Estimates, from a fitted model

For each compound: ML-estimated unit-cell parameter a [ångströms]; ML-estimated Debye temperature [K]; ML-estimated mean atomic volume [Å³]; ML-estimated formation enthalpy per atom [eV/atom]
EuGe3Ti (I4mm, no. 107) 5.448 310 19.91 -0.66
Ga4S7Zn2 (F-43m, no. 216) 6.265 300 20.4 -0.99
Al0.9492Pt0.0262Ni0.8464Ti0.1782 (Pm-3m, no. 221) 3.584 490 12.95 -0.62
H8InN4Rb (P4/n, no. 85) 8.64 320 11.12 -0.28
La0.95Yb0.05Se (Fm-3m) 6.74 230 27.6 -2.22
Rb2BaMn(PO4)2 (P-3m1) 5.700 350 15.08 -2.74
PrIn4Cu3O12 (Im-3) 7.57 450 11.38 -1.68
CuGaP2Sr (I4/mmm, no. 139) 4.023 340 19.93 -0.74
Cs3H5Zn (I4/mcm, no. 140) 8.31 170 23.9 -0.32
Ir0.68Cr0.32O2 (P4_2/mnm, no. 136) 4.458 490 10.24 -1.21
Au6Cs4Se5 (P31m, no. 157) 9.64 87 34.3 -0.67
Cd4Nd6O12S (I-43m, no. 217) 9.70 330 16.41 -2.85
Rb0.97Ni0.6V1.4F6 (Fd-3m, no. 227) 10.12 340 14.18 -3.02
Bi2Mg2Te5 (P-3m1, no. 164) 4.375 180 31.0 -0.51
AsCuNdO (P4/nmm, no. 129) 3.935 300 16.73 -1.88
V0.9Ga0.1 (Im-3m) 7.50 440 13.93 -0.13
GaKO8W2 (P-3, no. 147) 5.741 280 16.17 -2.23
CCo2Zr4 (Fd-3m, no. 227) 11.54 330 16.50 -0.55
Cd5Co12Er5Fe4Si6 (P4/mmm, no. 123) 5.642 340 14.96 -0.39
CaMnSi0.7Ge0.3 (P4/nmm, no. 129) 4.454 370 21.0 -0.52
FLi3Te (Pm-3m, no. 221) 4.342 380 15.15 -1.94
O4SbY (I4_1/amd, no. 141) 7.14 440 13.52 -2.67
HO4Sb2Y (P42_12, no. 90) 7.11 290 15.22 -1.99
Ag3SbSe4 (I-43m, no. 217) 8.04 150 25.2 -0.16
F6H3OTa (I2_13, no. 199) 8.13 230 11.64 -2.41
CuMn3O12V4 (Im-3, no. 204) 7.87 560 10.16 -2.24
Al3O7Zn10 (P6_3/mcm, no. 193) 5.177 390 12.99 -1.57
Nb3Rh0.09Cu0.91 (Pm-3n, no. 223) 5.264 320 16.58 -0.03
CuGeTm (P6_3mc, no. 186) 4.229 340 18.12 -0.66
ErO12Re3 (P6_3/m, no. 176) 9.00 240 16.49 -2.05
Ga2.43FeGe0.57 (P4_2/mnm, no. 136) 6.94 380 15.69 -0.22
Ga3Ni (Pm-3m, no. 221) 5.813 340 15.42 -0.31